formula; theory; remark; work of separation W_sep without relaxation [J/m2]
crystalline ZrC on a-ZrO₂; ML-DFT-r2SCAN; a learned potential made the glass; 2.08